Values estimated by a neural network for possibly hypothetical materials (not calculations)

Calculations on the (001) facet of KInSi2Ge4 [I-42m] with ML-r2SCAN+rVV10 yield a specific surface energy of 0.8 J m⁻². Calculations on AgBiOS [P4/nmm] with ML-r2SCAN meta-GGA yield an effective mass of holes of 0.8 m_0.